These calculated values have been blurred a little, so none is exact

monoclinic HfO2 (P21/c, monoclinic), Si-for-Hf substitution adjacent to a N interstitial defect | approximate HSE06 | E_c − ε(+3/+2): 3.96 eV
alpha-Al2O3 (R-3c), C on O's site next to F on O's site | approximate HSE06 (remark: C_O–F_O(+7) has rearranged away from the named sites; C_O–F_O(+7) may not be converged; C_O(+6) may not be converged) | binding energy E_b (positive means attraction) for E_F at the VBM: -2.46 eV
GaN, As-for-N substitution adjacent to a C-for-N substitution | approximate HSE06 | ε(0/-1) − E_v: 1.5 eV